Surrogate-model predictions

According to ML-predicted DFT-HSE06, Nb on Al's site next to Zn on Al's site in α-Al2O3 (space group R-3c) (remark: shallow levels aren't counted) has an E(0/+1) - E_VBM of 4.24 eV. At the ML-predicted DFT-HSE06 level, Al on Hf's site next to Re on Hf's site in monoclinic HfO2 (space group P21/c) shows a complex binding energy (energy cost of separating the pair) for Al_Hf^-1 + Re_Hf^+2 -> (Al_Hf-Re_Hf)^+1 of 0.71 eV.